Within ML-r²SCAN, YPt8F3 (space group R3m) is found to have a plasma frequency of 3.90 eV.
Within ML-r²SCAN, FeNiGeSb (space group Pmma) is found to have a plasma frequency of 3.29 eV.
Within ML-r²SCAN, Cu3Ni6Ge2Rh3 (space group Fmmm) is found to have a plasma frequency of 3.49 eV.
Within ML-r²SCAN, BaNiRhGe2 (space group I-4m2) is found to have a plasma frequency of 3.87 eV.
GaTi3N4 (space group P3m1) was studied in ML-r²SCAN, where its plasma frequency equals 3.92 eV.
Nb3B5Mo3WC3 (space group C2/m) was studied in ML-r²SCAN, where its plasma frequency equals 4.30 eV.
Ta8V3Ge2P7 (space group P21/m) was studied in ML-r²SCAN, where its plasma frequency equals 2.53 eV.
Within ML-r²SCAN, ScCo7Ge2 (space group I4/mmm) is found to have a plasma frequency of 3.43 eV.
Within ML-r²SCAN+rVV10, Cu2Te2Se (space group P-1) is found to have a plasma frequency of 1.80 eV.
Within ML-r²SCAN, HfZr6Nb (space group Amm2) is found to have a plasma frequency of 3.24 eV.
Ta2V7RuO5 (space group I-4m2) was studied in ML-r²SCAN, where its plasma frequency equals 2.67 eV.
Within ML-r²SCAN, Hf2MoAg (space group P4/mmm) is found to have a plasma frequency of 4.78 eV.
Within ML-r²SCAN, Fe5Pd6Au (space group Immm) is found to have a plasma frequency of 5.52 eV.
Within ML-r²SCAN, NpPd3 (space group C2/m) is found to have a plasma frequency of 2.65 eV.
Within ML-r²SCAN, TaCrC (space group Pmmn) is found to have a plasma frequency of 2.84 eV.
Within ML-r²SCAN, IrPd2In6 (space group P2/m) is found to have a plasma frequency of 5.43 eV.